In12Fe6Zn in Im-3, no. 204 was studied in ML-r2SCAN meta-GGA, where its magnetisation equals 0.09 T.